Task: estimate the ML-r²SCAN+rVV10 result for an Au(111) coating on MoN(0001) (δ-MoN type) (remark: this method failed a lab check).
Answer: work of separation 1.8 J/m²

Task: estimate the ML-r²SCAN+rVV10 result for Pd(001) on LiNbO3(11−20) (lithium niobate structure) (remark: this method failed a lab check).
Answer: work of separation 1.1 J/m²

Q: What does ML-r²SCAN+rVV10 give for a NiAl(110) coating on Ti-ended Ti5Si3(0001) (Mn5Si3 type) (remark: this method failed a lab check)?
A: The work of separation is 3.0 J/m².

Q: What does ML-r²SCAN+rVV10 give for a Cu3Au(111) coating on MgSiN2(100) (β-NaFeO2 type) (remark: this method failed a lab check)?
A: The work of separation is 1.8 J/m².

Task: estimate the ML-r²SCAN+rVV10 result for an Ir(111) coating on WO3(001) (monoclinic tungsten trioxide type) (remark: this method failed a lab check).
Answer: work of separation 0.7 J/m²

Q: What does ML-r²SCAN+rVV10 give for a TiN(001) coating on SrSnO3(001) (orthorhombic perovskite type) (remark: this method failed a lab check)?
A: The work of separation is 2.0 J/m².

Task: estimate the ML-r²SCAN+rVV10 result for an In(101) coating on KCl(001) (rock salt type) (remark: this method failed a lab check).
Answer: work of separation 0.3 J/m²

Task: estimate the ML-r²SCAN+rVV10 result for a RuAl(110) coating on Ti-ended Ti2AlN(0001) (211 MAX type) (remark: this method failed a lab check).
Answer: work of separation 5.3 J/m²

Q: What does ML-r²SCAN+rVV10 give for a Sn(100) coating on ZrO2(001) (tetragonal zirconia structure) (remark: this method failed a lab check)?
A: The work of separation is 0.5 J/m².

Task: estimate the ML-r²SCAN+rVV10 result for a Nb(110) coating on TiN(001) (rock salt type) (remark: this method failed a lab check).
Answer: work of separation 2.8 J/m²

Task: estimate the ML-r²SCAN+rVV10 result for a Ru(0001) coating on VSi2(11−21) (C40 type) (remark: this method failed a lab check).
Answer: work of separation 4.8 J/m²

Q: What does ML-r²SCAN+rVV10 give for an Ir(001) coating on N-ended Ta2N(−12−11) (ε-Fe2N type) (remark: this method failed a lab check)?
A: The work of separation is 4.9 J/m².